Estimated by a model fitted to DFT

a tetragonal ZrO<sub>2</sub>(101)/CaCd<sub>2</sub>P<sub>2</sub>(0001) stack was studied in ML-r2SCAN+rVV10, where its work of separation equals 0.73 J/m². Within ML-r2SCAN+rVV10, P63/mmc ScTe(10-13) on P-3m1 CaZn2P2(0001) (remark: this method failed a lab check: work of separation) is found to have a work of separation of 1.3 J/m².